monoclinic Ba<sub>2</sub>Pd<sub>3</sub>CoGa<sub>4</sub> (No. 13) by ML-r2SCAN => total DOS at the Fermi energy 0.482 per eV per atom
rhombohedral Sm<sub>18</sub>Si<sub>4</sub>As<sub>17</sub> (No. 166) by ML-r2SCAN => ε<sub>2</sub> at 5 eV excluding the intraband (Drude) term 9.5